Estimates, from a fitted model

For each compound: ML-estimated thermal conductivity [W/mK]; ML-estimated bulk modulus [GPa]; ML-estimated formation enthalpy per atom [eV/atom]; ML-estimated indentation hardness [GPa]
AgAl0.27Ga0.73O2: 4.85 170 -1.7 7.4